Rough figures, taken from calculations and perturbed at random.

Next is Se_Si at the GaP/Si(001) heterointerface (1.69×10¹⁴ per cm²), where approximate hybrid DFT (HSE06) puts the energy relative to the main interface site (in place of Si, in the interior of Si) at about 0.1 eV.
As for Ge replacing Al, Ga or In at the interface of In0.5Al0.5P grown on (001) In0.5Ga0.5P (1.55×10¹⁴ per cm²), the energy relative to the main interface site (in place of Al, in the interior of In0.5Al0.5P) with approximate DFT (r2SCAN) comes out at about 0.2 eV.
Turning to Mg in place of Ga or In at the interface of In0.25Ga0.75As on GaAs(001) (1.56×10¹⁴ per cm²), the approximate hybrid DFT (HSE06) energy relative to the main interface site (in place of Ga, in the second atomic layer of In0.25Ga0.75As) amounts to 0.0 eV.
Approximate hybrid DFT (HSE06) predicts the energy relative to the main interface site (in place of As, in the interior of In0.5Al0.5As) for a substitutional C impurity (As or P site) at the In0.5Al0.5As/InP(001) interface (1.43×10¹⁴ per cm²) to be about -0.17 eV.
Our approximate DFT (r2SCAN) estimate of the energy relative to the main interface site (in place of Si, in the third atomic layer of Si) for Ge in place of Si at the interface of GaP on Si(001) (1.69×10¹⁴ per cm²) is 0.1 eV.
Entry for a substitutional B impurity (Al or Ga site) at the Al0.25Ga0.75N/GaN(0001) interface (2.85×10¹⁴ per cm²): approximate hybrid DFT (HSE06) energy relative to the main interface site (in place of Al, in the second atomic layer of Al0.25Ga0.75N) = about 0.0 eV.
What does approximate DFT (r2SCAN) give for the energy relative to the main interface site (in place of Si, in the sixth atomic layer of Si) of Sb replacing Ge or Si at the interface between Si0.5Ge0.5 and the Si(111) substrate (1.95×10¹⁴ per cm²) (remark: the alloy is an ordered stand-in)? about 0.00 eV.
Evaluating the energy relative to the main interface site (in place of As, in the second atomic layer of In0.5Al0.5As) for C incorporated on the As sublattice at the In0.5Al0.5As-on-In0.5Ga0.5As(001) interface (1.44×10¹⁴ per cm²) with approximate DFT (r2SCAN) gives -0.01 eV.
Approximate DFT (r2SCAN) puts the energy relative to the main interface site (in place of Si, in the second atomic layer of Si) for As replacing Ge or Si at the interface between Si0.5Ge0.5 and the Si(001) substrate (1.69×10¹⁴ per cm²) (remark: the alloy is an ordered stand-in) at 0.1 eV.
Method: approximate hybrid DFT (HSE06); property: energy relative to the main interface site (in place of Si, in the interior of Si); structure: carbon occupying Ge or Si lattice sites at the interface of germanium on (110)-oriented silicon (1.59×10¹⁴ per cm²); value: about 0.1 eV.
